Estimates, from a fitted model

ML-estimated band gap [electron volts]
ZnSc2S3.7Te0.3 1.76
CsZn1.05W0.95O6 3.60
CuC0.98S0.99N0.99I0.02 3.84
As3ClO4 3.99
EuK2SiS4 2.49
HfGe0.4Si0.6S4 2.61
Ba2CrS6Pb2O 1.23
NaCrMo2O8 2.37